Estimates, from a fitted model

ML-estimated lattice contribution to the thermal conductivity [W/m·K]
CoSi2Os2 6.7
P0.2N0.8 12.5
NaHgSb (P6_3/mmc, hexagonal) 0.490